# Values estimated by a neural network for materials that may not exist (not calculations)

ML-DFT (r2SCAN) run on tetragonal SbRuRhAs2 in P-4m2 finished: R at λ = 633 nm = 48 %
ML-r²SCAN+rVV10 shifted to the HSE06 gap run on Ba5Sb2O2 in Fmmm finished: direct absorption edge (α = 10 μm⁻¹) = 2.1 eV
ML-DFT (r2SCAN) run on orthorhombic Rh3B in Imm2 finished: Poisson coefficient = 0.37
ML-DFT (r2SCAN) run on Rb4TlY3O8 in R-3m finished: predicted ∂Eg/∂(ln V) = -2.6 eV